TlMn₂CsSb₂ (P4mm)
functional: ML-HSE
estimated energy band gap: 0.58 eV

Ge₃SiTe₄ (Pm3̄m)
functional: ML-HSE
estimated energy band gap: 0.00 eV